Approximate values from a learned model for known or invented materials (not simulated directly):

1. lithium niobate/YGaO₃ heterojunction, strained to CaSnO₃ (001): an ML model of a dielectric-dependent hybrid + spin-orbit coupling (remark: this method failed a lab check) VBO (LiNbO₃ relative to YGaO₃) 0.27 eV
2. BiAl₀.₇₅Sc₀.₂₅O₃/CaSnO₃ heterojunction, coherently strained to (001)-oriented BaTi₀.₇₅Ge₀.₂₅O₃: an ML model of a dielectric-dependent hybrid + spin-orbit coupling (remark: this method failed a lab check) VBO (BiAl₀.₇₅Sc₀.₂₅O₃ relative to CaSnO₃) 1.43 eV
3. Sr0.5Ca0.5Hf0.75Sn0.25O3/PbHfO3 on Ba0.5Pb0.5Sn0.5Ti0.5O3(001): an ML model of a dielectric-dependent hybrid + spin-orbit coupling (remark: this method failed a lab check) VBO (Sr₀.₅Ca₀.₅Hf₀.₇₅Sn₀.₂₅O₃ relative to PbHfO₃) -1.33 eV
4. KNbO3/AgNbO3 on K0.5Na0.5NbO3(001): an ML model of a dielectric-dependent hybrid + spin-orbit coupling (remark: this method failed a lab check) VBO (KNbO₃ relative to AgNbO₃) -0.75 eV
5. BaZrₓHf₁₋ₓO₃ (x = 0.25)/LaAlₓSc₁₋ₓO₃ (x = 0.5) heterojunction, strained to PbSnO₃ (001): an ML model of a dielectric-dependent hybrid + spin-orbit coupling (remark: this method failed a lab check) VBO (BaZr₀.₂₅Hf₀.₇₅O₃ relative to LaAl₀.₅Sc₀.₅O₃) -0.43 eV
6. KTa0.5Sb0.5O3/Sr0.5Pb0.5TiO3 on SrTiO3(001): an ML model of a dielectric-dependent hybrid + spin-orbit coupling (remark: this method failed a lab check) VBO (KTa₀.₅Sb₀.₅O₃ relative to Sr₀.₅Pb₀.₅TiO₃) -1.70 eV
7. BaₓSr₁₋ₓHfO₃ (x = 0.5)/strontium hafnate heterojunction, strained to Ba₀.₅Pb₀.₅ZrO₃ (001): an ML model of a dielectric-dependent hybrid + spin-orbit coupling (remark: this method failed a lab check) VBO (Ba₀.₅Sr₀.₅HfO₃ relative to SrHfO₃) 0.05 eV
8. NaSbO3/SrZrO3 on LaGaO3(001): an ML model of a dielectric-dependent hybrid + spin-orbit coupling (remark: this method failed a lab check) VBO (NaSbO₃ relative to SrZrO₃) -0.50 eV
9. Ba0.5Ca0.5Sn0.5Ti0.5O3/Sr0.5Pb0.5HfO3 on BaHf0.5Sn0.5O3(001): an ML model of a dielectric-dependent hybrid + spin-orbit coupling (remark: this method failed a lab check) VBO (Ba₀.₅Ca₀.₅Sn₀.₅Ti₀.₅O₃ relative to Sr₀.₅Pb₀.₅HfO₃) -0.96 eV
10. Ba0.5Pb0.5Hf0.75Ti0.25O3/BaTiO3 on BaSnO3(001): an ML model of a dielectric-dependent hybrid + spin-orbit coupling (remark: this method failed a lab check) VBO (Ba₀.₅Pb₀.₅Hf₀.₇₅Ti₀.₂₅O₃ relative to BaTiO₃) 0.14 eV
11. potassium tantalate/BaₓPb₁₋ₓTiO₃ (x = 0.5) heterojunction, strained to Ba₀.₅Ca₀.₅HfO₃ (001): an ML model of a dielectric-dependent hybrid + spin-orbit coupling (remark: this method failed a lab check) VBO (KTaO₃ relative to Ba₀.₅Pb₀.₅TiO₃) -0.61 eV
12. KNbO3/LaAl0.25Lu0.75O3 on BaHf0.25Ti0.75O3(001): an ML model of a dielectric-dependent hybrid + spin-orbit coupling (remark: this method failed a lab check) VBO (KNbO₃ relative to LaAl₀.₂₅Lu₀.₇₅O₃) -0.28 eV
13. calcium stannate/strontium stannate heterojunction, strained to SrTiO₃ (001): an ML model of a dielectric-dependent hybrid + spin-orbit coupling (remark: this method failed a lab check) VBO (CaSnO₃ relative to SrSnO₃) -0.04 eV
14. KₓAg₁₋ₓTaO₃ (x = 0.5)/BaₓSr₁₋ₓTiO₃ (x = 0.5) heterojunction, strained to CaZr₀.₅Ge₀.₅O₃ (001): an ML model of a dielectric-dependent hybrid + spin-orbit coupling (remark: this method failed a lab check) VBO (K₀.₅Ag₀.₅TaO₃ relative to Ba₀.₅Sr₀.₅TiO₃) -0.04 eV
15. β-(AlₓGa₁₋ₓ)₂O₃ (x = 0.25)/β-Al₁.₂₅In₀.₂₅Ga₀.₅O₃ heterojunction, strained to β-Al₀.₇₅Ga₁.₂₅O₃ (010): an ML model of a dielectric-dependent hybrid + spin-orbit coupling (remark: this method failed a lab check) VBO (β-Al₀.₅Ga₁.₅O₃ relative to β-Al₁.₂₅In₀.₂₅Ga₀.₅O₃) 0.21 eV
16. β-Al0.75In0.25GaO3/β-Al0.75Ga1.25O3 on β-Al1.5Ga0.5O3(010): an ML model of a dielectric-dependent hybrid + spin-orbit coupling (remark: this method failed a lab check) VBO (β-Al₀.₇₅In₀.₂₅GaO₃ relative to β-Al₀.₇₅Ga₁.₂₅O₃) 0.07 eV